Within ML-r2SCAN with hybrid band edges, the amorphous lutetium sulfide/In2AsP insulator-semiconductor interface (remark: a learned potential made the glass; this method failed a lab check) is found to have a conduction band offset (Lu2S3 minus In2AsP) of 2.1 eV.

the amorphous Sn0.6Gd0.4O0.87N0.22/germanium insulator-semiconductor interface was studied in ML-r2SCAN with hybrid band edges (remark: a learned potential made the glass; this method failed a lab check), where its conduction band offset (Sn0.6Gd0.4O0.87N0.22 minus Ge) equals 0.7 eV.

the amorphous Nd0.7Hf0.3O1.65/gallium nitride insulator-semiconductor interface was studied in ML-r2SCAN with hybrid band edges (remark: a learned potential made the glass; this method failed a lab check; 4f levels left out), where its conduction band offset (Nd0.7Hf0.3O1.65 minus GaN) equals 1.6 eV.

Within ML-r2SCAN with hybrid band edges, the amorphous Ge2Sc2O7/InGaAs2 insulator-semiconductor interface (remark: a learned potential made the glass; this method failed a lab check) is found to have a conduction band offset (Ge2Sc2O7 minus InGaAs2) of 2.3 eV.

the amorphous Zr0.4Ge0.6O2/1L-MoS2 insulator-semiconductor interface was studied in ML-r2SCAN with hybrid band edges (remark: a learned potential made the glass; this method failed a lab check), where its conduction band offset (Ge0.6Zr0.4O2 minus MoS2) equals 1.3 eV.

Within ML-r2SCAN with hybrid band edges, the amorphous Mg0.8P0.2O1.3/gallium nitride insulator-semiconductor interface (remark: a learned potential made the glass; this method failed a lab check) is found to have a conduction band offset (Mg0.8P0.2O1.3 minus GaN) of 2.2 eV.

the amorphous samarium oxide/germanium insulator-semiconductor interface was studied in ML-r2SCAN with hybrid band edges (remark: a learned potential made the glass; this method failed a lab check; 4f levels left out), where its conduction band offset (Sm2O3 minus Ge) equals 2.3 eV.

Within ML-r2SCAN with hybrid band edges, the amorphous Si2Ta2O9/1L-MoS2 insulator-semiconductor interface (remark: a learned potential made the glass; this method failed a lab check) is found to have a conduction band offset (Si2Ta2O9 minus MoS2) of 1.4 eV.

Within ML-r2SCAN with hybrid band edges, amorphous Ca0.5Ta0.5O1.5N0.17 on GaSb (remark: a learned potential made the glass; this method failed a lab check) is found to have a conduction band offset (Ca0.5Ta0.5O1.5N0.17 minus GaSb) of 2.0 eV.

Within ML-r2SCAN with hybrid band edges, the amorphous Al0.5Si0.5N1.17/4H-SiC insulator-semiconductor interface (remark: a learned potential made the glass; this method failed a lab check) is found to have a conduction band offset (Al0.5Si0.5N1.17 minus 4H-SiC) of 0.9 eV.

the amorphous Ta0.9Pr0.1O2.4/Ga2AsP insulator-semiconductor interface was studied in ML-r2SCAN with hybrid band edges (remark: a learned potential made the glass; this method failed a lab check; 4f levels left out), where its conduction band offset (Ta0.9Pr0.1O2.4 minus Ga2AsP) equals 0.8 eV.

Within ML-r2SCAN with hybrid band edges, the amorphous Ta0.9B0.1O2.4/gallium nitride insulator-semiconductor interface (remark: a learned potential made the glass; this method failed a lab check) is found to have a conduction band offset (Ta0.9B0.1O2.4 minus GaN) of 1.3 eV.